Neural-network predictions (not first-principles results):

LiGaGe2P4 in I-4; ML-HSE06; cell volume per atom 20 Å^3/atom